{"formula": "Pm-3m TiTc(100) on P21/c As2Se3(010)", "xc": "ML-r2SCAN+rVV10 with HSE06 band edges", "remark": "this method failed a lab check", "φ_Bn [eV]": 1.19}
{"formula": "Zr5Si4(001) (P41212) on a ZnTe(110) (F-43m) substrate", "xc": "ML-r2SCAN+rVV10 with HSE06 band edges", "remark": "this method failed a lab check", "φ_Bn [eV]": 1.03}
{"formula": "NiSi(111) (Pnma) on a SrN2O6(111) (Pa-3) substrate", "xc": "ML-r2SCAN+rVV10 with HSE06 band edges", "remark": "this method failed a lab check", "φ_Bn [eV]": 1.02}
{"formula": "ZrAl3(001) (I4/mmm) on a Li3Sb(100) (Fm-3m) substrate, lattice match 3", "xc": "ML-r2SCAN+rVV10 with HSE06 band edges", "remark": "this method failed a lab check", "φ_Bn [eV]": 0.57}
{"formula": "Zr(10-10) (P63/mmc) on a Nd2O2Se(01-11) (P-3m1) substrate", "xc": "ML-r2SCAN+rVV10 with HSE06 band edges", "remark": "this method failed a lab check; 4f levels left out", "φ_Bn [eV]": 0.58}
{"formula": "La(110) (Fm-3m) on a CuInTe2(110) (I-42d) substrate", "xc": "ML-r2SCAN+rVV10 with HSE06 band edges", "remark": "this method failed a lab check", "φ_Bn [eV]": 0.18}
{"formula": "Ti2AlC(0001) (P63/mmc) on an AlN(11-20) (P63mc) substrate", "xc": "ML-r2SCAN+rVV10 with HSE06 band edges", "remark": "this method failed a lab check", "φ_Bn [eV]": 2.20}
{"formula": "MoTe2(001) (P21/m) on a BiS2(10-1) (C2/m) substrate", "xc": "ML-r2SCAN+rVV10 with HSE06 band edges", "remark": "this method failed a lab check", "φ_Bn [eV]": 0.70}
{"formula": "ZrW2(110) (Fd-3m) on a SrZnO2(001) (Pnma) substrate", "xc": "ML-r2SCAN+rVV10 with HSE06 band edges", "remark": "this method failed a lab check", "φ_Bn [eV]": 0.56}
{"formula": "P-6m2 WC(10-10) on F-43m AlAs(110)", "xc": "ML-r2SCAN+rVV10 with HSE06 band edges", "remark": "this method failed a lab check", "φ_Bn [eV]": 0.50}
{"formula": "P63/mmc Co(0001) on P21/m HfSe3(101)", "xc": "ML-r2SCAN+rVV10 with HSE06 band edges", "remark": "this method failed a lab check", "φ_Bn [eV]": 0.60}
{"formula": "Ag(110) (Fm-3m) on a GdVO4(100) (I41/amd) substrate", "xc": "ML-r2SCAN+rVV10 with HSE06 band edges", "remark": "this method failed a lab check; 4f levels left out", "φ_Bn [eV]": 0.37}
{"formula": "I41/amd YSi2(103) on Fm-3m PbS(100)", "xc": "ML-r2SCAN+rVV10 with HSE06 band edges", "remark": "this method failed a lab check", "φ_Bn [eV]": -0.14}
{"formula": "NbGe2(10-10) (P6222) on a Sr2GeSe4(010) (Ama2) substrate", "xc": "ML-r2SCAN+rVV10 with HSE06 band edges", "remark": "this method failed a lab check", "φ_Bn [eV]": 0.73}
{"formula": "Pm-3m LaB6(111) on Pnma Mg2SiO4(100)", "xc": "ML-r2SCAN+rVV10 with HSE06 band edges", "remark": "this method failed a lab check", "φ_Bn [eV]": 2.77}
{"formula": "PtCoO2(0001) (R-3m) on a Ge(100) (Fd-3m) substrate", "xc": "ML-r2SCAN+rVV10 with HSE06 band edges", "remark": "this method failed a lab check", "φ_Bn [eV]": 0.57}
{"formula": "Nb3Ge(110) (Pm-3n) on a BeSe(110) (F-43m) substrate", "xc": "ML-r2SCAN+rVV10 with HSE06 band edges", "remark": "this method failed a lab check", "φ_Bn [eV]": 1.29}
{"formula": "MoN(11-20) (P63mc) on a Te2O5(10-1) (P21) substrate", "xc": "ML-r2SCAN+rVV10 with HSE06 band edges", "remark": "this method failed a lab check", "φ_Bn [eV]": 0.69}
{"formula": "W5Si3(110) (I4/mcm) on a Zn2SnO4(010) (Imma) [spinel (110)] substrate", "xc": "ML-r2SCAN+rVV10 with HSE06 band edges", "remark": "this method failed a lab check", "φ_Bn [eV]": 0.07}
{"formula": "AuSn(0001) (P63/mmc) on a Ba2OTe(001) (P4/nmm) substrate", "xc": "ML-r2SCAN+rVV10 with HSE06 band edges", "remark": "this method failed a lab check", "φ_Bn [eV]": 0.88}
{"formula": "I4/mmm TiAl3(001) on Pbam PbZrO3(001)", "xc": "ML-r2SCAN+rVV10 with HSE06 band edges", "remark": "this method failed a lab check", "φ_Bn [eV]": 0.33}
{"formula": "Mg(10-11) (P63/mmc) on a LaVO4(001) (P21/c) substrate", "xc": "ML-r2SCAN+rVV10 with HSE06 band edges", "remark": "this method failed a lab check", "φ_Bn [eV]": 0.50}
{"formula": "RuB2(110) (Pmmn) on a CsPbCl3(100) (Pm-3m) substrate", "xc": "ML-r2SCAN+rVV10 with HSE06 band edges", "remark": "this method failed a lab check", "φ_Bn [eV]": 1.07}
{"formula": "Fe4N(100) (Pm-3m) on a GeS(001) (Pnma) substrate", "xc": "ML-r2SCAN+rVV10 with HSE06 band edges", "remark": "this method failed a lab check", "φ_Bn [eV]": 1.08}
{"formula": "PdGe(101) (Pnma) on a CaHCl(001) (P4/nmm) substrate", "xc": "ML-r2SCAN+rVV10 with HSE06 band edges", "remark": "this method failed a lab check", "φ_Bn [eV]": 2.20}
{"formula": "NbSb2(001) (C2/m) on a CaSO4(001) (Cmcm) substrate", "xc": "ML-r2SCAN+rVV10 with HSE06 band edges", "remark": "this method failed a lab check", "φ_Bn [eV]": 2.80}
{"formula": "LaGa2(0001) (P6/mmm) on an In4Se3(010) (Pnnm) substrate", "xc": "ML-r2SCAN+rVV10 with HSE06 band edges", "remark": "this method failed a lab check", "φ_Bn [eV]": -0.09}
{"formula": "TiSi(001) (Pnma) on a Bi4O9(0001) (R-3) substrate", "xc": "ML-r2SCAN+rVV10 with HSE06 band edges", "remark": "this method failed a lab check", "φ_Bn [eV]": -0.33}
{"formula": "SrMg(110) (Pm-3m) on a Sr2PdO3(001) (Immm) substrate", "xc": "ML-r2SCAN+rVV10 with HSE06 band edges", "remark": "this method failed a lab check", "φ_Bn [eV]": 0.38}
{"formula": "MoSi2(001) (I4/mmm) on an In2O3(100) (Ia-3) substrate", "xc": "ML-r2SCAN+rVV10 with HSE06 band edges", "remark": "this method failed a lab check", "φ_Bn [eV]": -0.30}
{"formula": "Ni3Ge(100) (Pm-3m) on a MgF2(110) (P42/mnm) substrate", "xc": "ML-r2SCAN+rVV10 with HSE06 band edges", "remark": "this method failed a lab check", "φ_Bn [eV]": 2.88}
{"formula": "Im-3m Na(100) on P4/nmm Ba2OTe(001)", "xc": "ML-r2SCAN+rVV10 with HSE06 band edges", "remark": "this method failed a lab check", "φ_Bn [eV]": 0.05}